Machine-learning estimates, not calculations

- hafnon (HfSiO$_{4}$), Cd–Ni defect pair (Cd$_\text{Hf}$–Ni$_\text{i}$): surrogate HSE (remark: shallow levels aren't counted) E(+1/+2) - E$_{VBM}$ 0.31 eV
- HfZrO4 in Pc, Ge on Zr's site next to interstitial Be, an ordered alloy: estimated HSE (remark: shallow levels aren't counted) E(−1/0) - E$_{VBM}$ 5.21 eV
- wurtzite AlN in P6$_{3}$mc, Mn–Ti defect pair (Mn$_\text{Al}$–Ti$_\text{Al}$): ML-HSE binding energy E$_{b}$ (energy cost of separating the pair) for neutral defects 2.04 eV
- beta-Si$_{3}$N$_{4}$, Mg–Li defect pair (Mg$_\text{Si}$–Li$_\text{i}$): estimated HSE binding energy E$_{b}$ (energy cost of separating the pair) for E$_{F}$ at the CBM -0.41 eV
- θ-Al$_{2}$O$_{3}$ in C2/m, Mn–S defect pair (Mn$_\text{Al}$–S$_\text{O}$): ML-predicted HSE binding energy E$_{b}$ (energy cost of separating the pair) for E$_{F}$ at the VBM -0.93 eV
- SiC in P63mc, vanadium migration by the interstitial mechanism, 4H, charge +2: surrogate r²SCAN migration barrier 3.16 eV
- wurtzite GaN, Be–Zr defect pair (Be$_\text{Ga}$–Zr$_\text{Ga}$): estimated HSE binding energy E$_{b}$ (energy cost of separating the pair) for Be$_\text{Ga}^{-1}$ + Zr$_\text{Ga}^{+1}$ -> (Be$_\text{Ga}$–Zr$_\text{Ga}$)$^{0}$ 0.6 eV
- c-BN, Ge–Mg defect pair (Ge$_\text{B}$–Mg$_\text{B}$): ML-HSE (remark: shallow levels aren't counted) E$_{CBM}$ - E(0/+1) 5.51 eV
- HfO$_{2}$ in Pca2$_{1}$, Ca–Mg defect pair (Ca$_\text{Hf}$–Mg$_\text{Hf}$): ML-estimated HSE binding energy E$_{b}$ (energy cost of separating the pair) for Ca$_\text{Hf}^{0}$ + Mg$_\text{Hf}^{0}$ -> (Ca$_\text{Hf}$–Mg$_\text{Hf}$)$^{0}$ 1.32 eV
- diamond cubic Si, Au–Sn defect pair (Au$_\text{Si}$–Sn$_\text{Si}$): ML-predicted HSE binding energy E$_{b}$ (energy cost of separating the pair) for neutral defects 0.22 eV
- C in Fd$\bar{3}$m, Ge–N defect pair (Ge$_\text{C}$–N$_\text{i}$): surrogate HSE (remark: shallow levels aren't counted) E$_{CBM}$ - E(0/+1) 3.55 eV
- monoclinic Ga$_{2}$O$_{3}$, Fe–Cr defect pair (Fe$_\text{Ga}$–Cr$_\text{i}$): estimated HSE binding energy E$_{b}$ (energy cost of separating the pair) for Fe$_\text{Ga}^{-1}$ + Cr$_\text{i}^{+1}$ -> (Fe$_\text{Ga}$–Cr$_\text{i}$)$^{0}$ 0.85 eV
- periclase (MgO), Br–Na defect pair (Br$_\text{O}$–Na$_\text{Mg}$): surrogate HSE binding energy E$_{b}$ (energy cost of separating the pair) for neutral defects 6.95 eV
- tetragonal ZrO$_{2}$, interstitial vanadium diffusion, q=+2: estimated r²SCAN migration barrier 2.4 eV
- bixbyite Sc$_{2}$O$_{3}$, V$_\text{Sc}$-mediated As$_\text{Sc}$ diffusion, q=-3: estimated r²SCAN migration barrier 2.4 eV
- zinc blende GaAs, P–H defect pair (P$_\text{As}$–H$_\text{i}$): ML-estimated HSE binding energy E$_{b}$ (energy cost of separating the pair) for E$_{F}$ at the VBM 0.42 eV